{"formula": "Ba4SiTeSe3S2", "sg": "P6_1", "xc": "ML-r²SCAN+rVV10", "B_0 [GPa]": 36.4}
{"formula": "Li3Ga7GeC7", "sg": "F-43m", "xc": "ML-r²SCAN+rVV10", "B_0 [GPa]": 150}